# Machine-learning estimates

crystal  symmetry  case  method  remark  result
Na (110) in contact with wurtzite-structured BeO (10−10)  -  -  ML-r2SCAN+rVV10 with HSE06 band edges  -  Schottky barrier Φn 3.78 eV
BiRuS  P213, No. 198  -  ML-r2SCAN  -  predicted band gap 0.00 eV
bilayer of TaMn2S3  -  -  ML-r2SCAN+rVV10  this method failed a lab check  work of separation W_sep 0.343 J m⁻²
Zn8Al10O5(BO3)12  P-1, No. 2  native O interstitial (O(i))  ML-HSE06  further charges may be stable  transition level ε(0/1+) measured from the VBM 0.74 eV
Ba2EuPtO6  Fm-3m, No. 225  -  ML-r2SCAN  -  E_form -2.32 eV/atom
Nb2Se3 on SiGe(110)  -  -  ML-r2SCAN  -  interfacial energy per unit area (γ_int) 0.98 J m⁻²
Sc4MgCu2Ag  R-3m, No. 166  -  ML-r2SCAN  -  E_form -0.16 eV/atom
La2Si3O7Se2  Cmc21, No. 36  -  ML-HSE06  -  predicted band gap 3.89 eV